{"formula": "a-Hf0.5Sc0.5O1.27N0.32/Si3Ge", "xc": "ML-r2SCAN with hybrid band edges", "remark": "a learned potential made the glass; this method failed a lab check", "electron barrier [eV]": 1.5}
{"formula": "a-Si0.6Ge0.4O2/AlGaAs2", "xc": "ML-r2SCAN with hybrid band edges", "remark": "a learned potential made the glass; this method failed a lab check", "electron barrier [eV]": 1.6}
{"formula": "a-Be0.9Hf0.1O1.1/Ge", "xc": "ML-r2SCAN with hybrid band edges", "remark": "a learned potential made the glass; this method failed a lab check", "electron barrier [eV]": 3.8}
{"formula": "a-Ga0.8Ta0.2O1.46N0.16/GaN", "xc": "ML-r2SCAN with hybrid band edges", "remark": "a learned potential made the glass; this method failed a lab check", "electron barrier [eV]": 0.9}
{"formula": "amorphous Tm0.9Zn0.1O1.45 on GaP", "xc": "ML-r2SCAN with hybrid band edges", "remark": "a learned potential made the glass; this method failed a lab check; 4f levels left out", "electron barrier [eV]": 1.1}
{"formula": "a-Hf0.6Sc0.4O1.8/4H-SiC", "xc": "ML-r2SCAN with hybrid band edges", "remark": "a learned potential made the glass; this method failed a lab check", "electron barrier [eV]": 0.8}
{"formula": "amorphous Al0.9Ho0.1O0.91N0.39 on monolayer WS2", "xc": "ML-r2SCAN with hybrid band edges", "remark": "a learned potential made the glass; this method failed a lab check; 4f levels left out", "electron barrier [eV]": 1.8}
{"formula": "amorphous Y0.7Ti0.3O1.2N0.3 on InAs", "xc": "ML-r2SCAN with hybrid band edges", "remark": "a learned potential made the glass; this method failed a lab check", "electron barrier [eV]": 2.7}
{"formula": "a-MgSiO3/1L MoSe2", "xc": "ML-r2SCAN with hybrid band edges", "remark": "a learned potential made the glass; this method failed a lab check", "electron barrier [eV]": 2.5}
{"formula": "a-Tm0.8Nb0.2O1.7/GaN", "xc": "ML-r2SCAN with hybrid band edges", "remark": "a learned potential made the glass; this method failed a lab check; 4f levels left out", "electron barrier [eV]": 1.3}
{"formula": "a-Ti0.6Hf0.4O1.71N0.19/4H-SiC", "xc": "ML-r2SCAN with hybrid band edges", "remark": "a learned potential made the glass; this method failed a lab check", "electron barrier [eV]": -0.4}
{"formula": "a-AlTe1.29N0.14/Si", "xc": "ML-r2SCAN with hybrid band edges", "remark": "a learned potential made the glass; this method failed a lab check", "electron barrier [eV]": 1.3}